Rough figures, taken from calculations and perturbed at random

When the Ge_{Al}-Ti_{Al} associate in 2H-AlN is calculated with approximate HSE06 hybrid DFT, the binding energy E_b ((Ge_{Al}-Ti_{Al})⁺¹ from Ge_{Al}⁺¹ + Ti_{Al}⁰, energy cost of separating the pair) is 0.15 eV.

We ran approximate HSE06 hybrid DFT on the Ga_{Hf}-Y_{Zr} associate in ordered Hf0.5Zr0.5O2 (Pc, No. 7) (chemically ordered alloy) and found that its E_CBM - E(0/-2) is 4.18 eV.

We ran approximate HSE06 hybrid DFT on Be on Ga's site next to Zn on Ga's site in beta-Ga2O3 (C2/m) (remark: the host may rearrange around Be_Ga–Zn_Ga(+2)) and found that its binding energy E_b (Fermi level at the host's own trapped hole's level, energy cost of separating the pair) is 0.55 eV.

We ran approximate HSE06 hybrid DFT on In on Hf's site next to La on Hf's site in monoclinic HfO2 (P21/c) (remark: the host may rearrange around In_Hf–La_Hf(+2); the host may rearrange around In_Hf(+1); the host may rearrange around La_Hf(+1)) and found that its binding energy E_b ((In_{Hf}-La_{Hf})⁺² from In_{Hf}⁺¹ + La_{Hf}⁺¹, energy cost of separating the pair) is 0.71 eV.

We ran approximate HSE06 hybrid DFT on the C_{Ga}-Mn_{Ga} associate in wurtzite GaN and found that its binding energy E_b ((C_{Ga}-Mn_{Ga})⁺¹ from C_{Ga}⁺¹ + Mn_{Ga}⁰, energy cost of separating the pair) is 0.6 eV.

When the Sb_{Si}-Sb_{Si} associate in diamond cubic Si is calculated with approximate HSE06 hybrid DFT, the E(+2/+1) - E_VBM is 1.46 eV.

We ran approximate HSE06 hybrid DFT on the V_{C}-V_{C} associate in 4H-SiC and found that its E_CBM - E(0/-1) is 0.47 eV.

We ran approximate HSE06 hybrid DFT on the C_{O}-F_{O} associate in quartz (SiO2) (P3_221, No. 154) (remark: C_O–F_O(+1) has rearranged away from the named sites; C_O–F_O(0) has rearranged away from the named sites) and found that its E(+1/0) - E_VBM is 1.11 eV.

When the C_{Al}-Mg_{Al} associate in alpha-Al2O3 is calculated with approximate HSE06 hybrid DFT, the acceptor ionization energy (0/-1) is 5.33 eV.

We ran approximate HSE06 hybrid DFT on the B_{N}-H_{i} associate in hexagonal BN (remark: B_N–H_i(-3) may not be converged; at or just beyond a band edge in HSE06) and found that its E(-1/-3) - E_VBM is 5.52 eV.